cubic NbN(100)/orthorhombic PbZrO₃(001)
functional: ML-r²SCAN+rVV10 with HSE06 band edges
remark: this method failed a lab check
electron barrier: 0.1 eV

cubic ErSb(100)/orthorhombic BeSiN₂(010)
functional: ML-r²SCAN+rVV10 with HSE06 band edges
remark: this method failed a lab check; 4f levels left out
electron barrier: 3.4 eV

α-Al(100)/orthorhombic SrN₆(001)
functional: ML-r²SCAN+rVV10 with HSE06 band edges
remark: this method failed a lab check
electron barrier: 1.4 eV

orthorhombic CuTe(001)/hexagonal AlN(101̄0)
functional: ML-r²SCAN+rVV10 with HSE06 band edges
remark: this method failed a lab check
electron barrier: 3.8 eV

monoclinic CoGe(100)/trigonal Te(101̄0)
functional: ML-r²SCAN+rVV10 with HSE06 band edges
remark: this method failed a lab check
electron barrier: 0.3 eV

α-Al(100)/monoclinic Bi₂Se₃O₁₀(111̄)
functional: ML-r²SCAN+rVV10 with HSE06 band edges
remark: this method failed a lab check
electron barrier: 1.0 eV

I4/mcm Fe2B(001) on I222 Ag2BaSnSe4(010)
functional: ML-r²SCAN+rVV10 with HSE06 band edges
remark: this method failed a lab check
electron barrier: 0.8 eV

cubic TaN(100)/orthorhombic Li₂PdO₂(001)
functional: ML-r²SCAN+rVV10 with HSE06 band edges
remark: this method failed a lab check
electron barrier: 1.0 eV

cubic Mo₃Ge(111)/SiO₂(100) [P4₁2₁2]
functional: ML-r²SCAN+rVV10 with HSE06 band edges
remark: this method failed a lab check
electron barrier: 3.1 eV

monoclinic Ni₃Sn₄(001)/4H SiC(0001)A
functional: ML-r²SCAN+rVV10 with HSE06 band edges
remark: this method failed a lab check
electron barrier: 1.7 eV

cubic Ir(100)/orthorhombic AgCu₂PS₄(010)
functional: ML-r²SCAN+rVV10 with HSE06 band edges
remark: this method failed a lab check
electron barrier: 1.7 eV

β-Ta₂N(112̄1̄)/hexagonal LiO(0001)
functional: ML-r²SCAN+rVV10 with HSE06 band edges
remark: this method failed a lab check
electron barrier: 2.8 eV